Estimates for ideal, clean interfaces

{"formula": "trigonal BiPO4(10-10)/monoclinic LaVO4(001)", "xc": "ML-estimated r2SCAN+rVV10", "work of separation [J/m²]": 1.14}
{"formula": "cubic ScSe(100)/monoclinic Y2S3(10-1)", "xc": "ML-estimated r2SCAN+rVV10", "remark": "this method failed a lab check: work of separation", "work of separation [J/m²]": 0.73}
{"formula": "hexagonal Re(0001)/hexagonal ScB2(11-20)", "xc": "ML-estimated r2SCAN+rVV10", "work of separation [J/m²]": 4.56}
{"formula": "Im-3m V(100) on P-3m1 PdTe2(0001)", "xc": "ML-estimated r2SCAN+rVV10", "work of separation [J/m²]": 2.63}
{"formula": "monoclinic CuAl(10-1)/orthorhombic Ti3B4(001)", "xc": "ML-estimated r2SCAN+rVV10", "work of separation [J/m²]": 3.08}
{"formula": "tetragonal ZnSiAs2(110)/monoclinic Cu2SnS3(010)", "xc": "ML-estimated r2SCAN+rVV10", "work of separation [J/m²]": 1.65}
{"formula": "Fm-3m CsF(110) on Pbcn CaB2O4(001)", "xc": "ML-estimated r2SCAN+rVV10", "work of separation [J/m²]": 0.3}
{"formula": "cubic GaSb(100)/brownmillerite Ba2In2O5(100)", "xc": "ML-estimated r2SCAN+rVV10", "work of separation [J/m²]": 2.95}
{"formula": "rhombohedral Ni3Se2(10-11)/B2 YAg(100)", "xc": "ML-estimated r2SCAN+rVV10", "work of separation [J/m²]": 3.04}
{"formula": "orthorhombic IrGe(101)/InSe(0001) (P6_3/mmc)", "xc": "ML-estimated r2SCAN+rVV10", "remark": "this method failed a lab check: work of separation", "work of separation [J/m²]": 0.37}
{"formula": "InSe(0001) (P6_3/mmc)/cubic Cs2GeF6(111)", "xc": "ML-estimated r2SCAN+rVV10", "work of separation [J/m²]": 0.15}
{"formula": "monoclinic Nb2Se3(10-1)/zircon-type CaCrO4(101)", "xc": "ML-estimated r2SCAN+rVV10", "remark": "this method failed a lab check: work of separation", "work of separation [J/m²]": 0.53}